{"compound": "amorphous Al50Sb44La6 oxide", "method": "ML-DFT-r2SCAN", "remark": "a learned potential made the glass", "predicted E_g including tail states [eV]": 3.0}
{"compound": "AgZnNiF6(001) surface", "space_group": "#15", "system": "from the bulk band edges", "method": "ML-DFT-HSE06", "ionization energy [eV]": 8.4}